BiCa2O6Sb [R3, #146] by ML-DFT (r2SCAN) → hole–LO-phonon Fröhlich coupling αh 4.7
B2O6Zn3 [P-1, #2] by ML-r²SCAN+rVV10 and r²SCAN → hole–LO-phonon Fröhlich coupling αh 6.0
Bi2SSe2 [Pnnm, #58] by ML-DFT (r2SCAN) → hole–LO-phonon Fröhlich coupling αh 1.17
Ag2In2S6Ti [Pna21, #33] by ML-DFT (r2SCAN) → hole–LO-phonon Fröhlich coupling αh 1.54
CdSnSbP [Cc] by ML-r²SCAN+rVV10 and r²SCAN → hole–LO-phonon Fröhlich coupling αh 0.109
LaPrS3 [Pnma, #62] by ML-DFT (r2SCAN) → hole–LO-phonon Fröhlich coupling αh 1.65
Bi2SiTe4 [P42/mcm, #132] by ML-r²SCAN+rVV10 and r²SCAN → hole–LO-phonon Fröhlich coupling αh 0.40
As4Mg9N4Zn3 [Fm-3m, #225] by ML-r²SCAN+rVV10 and r²SCAN → hole–LO-phonon Fröhlich coupling αh 0.86